Machine-learning estimates, not calculations

ErMg(100) deposited on GdTaO4(001) by estimated r²SCAN+rVV10 (remark: this method failed a lab check: work of separation) -> work of interfacial separation 2.36 J m-2
Tb2O2Te(103) deposited on Bi2Te2Se(0001) by estimated r²SCAN+rVV10 -> work of interfacial separation 0.38 J m-2
Al(100) deposited on ZnCr2O4(110) by estimated r²SCAN+rVV10 (remark: this method failed a lab check: work of separation) -> work of interfacial separation 2.32 J m-2
Hf3AlN(010) deposited on Ag(111) by estimated r²SCAN+rVV10 -> work of interfacial separation 3.06 J m-2